All values below are estimates from a machine-learned model of what the named method would give, not calculations or measurements. Some random noise has been added.

Result for the Pt-Mn pair (Pt$_{i}$–Mn$_{Si}$) in Si, ML-predicted HSE06 hybrid DFT level, complex binding energy (> 0 is attractive) for neutral defects: about 3.0 eV.
The predicted interstitial-to-cluster binding energy for one W atom in an interstitial position attached to a monovacancy with four Ge substituted in its first shell in diamond cubic silicon (remark: all defects neutral), using ML-predicted HSE06 hybrid DFT, is 2.63 eV.
According to ML-predicted HSE06 hybrid DFT, the binding energy (positive if they attract) (between neutral defects) for the (Mn_{Ge} + In_{Ge}) complex in α-germanium equals 0.2 eV.
When a substitutional strontium impurity at the nitrogen site complexed with an interstitial titanium atom in sinoite (Si$_2$N$_2$O) is treated with ML-predicted HSE06 hybrid DFT, the binding energy (positive if they attract) (between neutral defects) is 2.7 eV.
Within ML-predicted r2SCAN meta-GGA, the work of adhesion (energy per area to part the interface into relaxed surfaces, leaving the impurity where the energy is lower) for the Cu₃Au(111)-on-CaF₂(111) (fluorite type) interface carrying S at 2/3 monolayer coverage (remark: not checked against measurements) comes to about 0.15 J/m2.
For La on Ti's site next to vanadium on Ti's site in rutile TiO2 (P42/mnm), the binding energy (isolated defects minus complex) for neutral pair from neutral constituents at the ML-predicted HSE06 hybrid DFT level of theory is about 3.18 eV.
In the ML-predicted HSE06 hybrid DFT description of the complex formed when the Hf interstitial joins a vacancy decorated with three Ge on adjacent substitutional sites in diamond cubic Si (Fd-3m, cubic) (remark: all defects neutral), the binding energy of the added interstitial is about 3.5 eV.
We report the ML-predicted HSE06 hybrid DFT binding energy (drop in energy from two distant neutral defects to one neutral pair) for ML MoTe₂ containing an extra H atom on the monolayer and a single Au atom replacing Te as nearest neighbours as 1.2 eV.
In the ML-predicted HSE06 hybrid DFT description of a complex of hydrogen substituting for oxygen and chlorine substituting for oxygen (HO–ClO) in zircon (ZrSiO₄), the Eb (positive means attraction) for neutral defects is 3.0 eV.
For reference, the ML-predicted HSE06 hybrid DFT pair binding energy for neutral pair from neutral constituents (isolated defects minus complex) for a pair made of the Mo interstitial and Br replacing Se in Se1 Zn1 is -0.2 eV.
The ML-predicted HSE06 hybrid DFT value of the pairing energy (neutral defects, energy released on pairing) for the complex formed by a Sn vacancy and Zr in an interstitial position (V(Sn)–Zr(i)) in tetragonal tin monoxide is about 3.5 eV.
In the ML-predicted HSE06 hybrid DFT description of an interstitial S atom paired with an interstitial Cu atom in monoclinic Ga2O3, the binding energy (positive if they attract) (between neutral defects) is about 1.93 eV.
For an added Pd atom on top of the layer and one Pd atom adsorbed on the sheet side by side in ML MoTe₂, ML-predicted HSE06 hybrid DFT gives the pairing energy (isolated neutral defects minus neutral pair, positive if bound) as about 2.52 eV.
The relaxed separation energy per unit area for an interface holding O at 3.3 atoms per nm² between Zn(0001) and Ta₂C(01-12) (anti-CdI2 type) (remark: not checked against measurements), according to ML-predicted r2SCAN meta-GGA, is 1.75 J/m2.
Here the complex binding energy (neutral defects, positive = bound) for a complex of a Mn-for-Ti substitution and a La-for-Ti substitution in anatase TiO2 (No. 141) is given by ML-predicted HSE06 hybrid DFT as about 1.0 eV.
Going by ML-predicted r2SCAN meta-GGA, the work of separation (relaxed, with the impurity staying on whichever surface gives the lower energy) for the CuZn(110)/TaSi₂(11-21) (C40 type) junction incorporating a sheet density of 1.3e15 N atoms per cm² (remark: not checked against measurements) should be 0.8 J/m2.
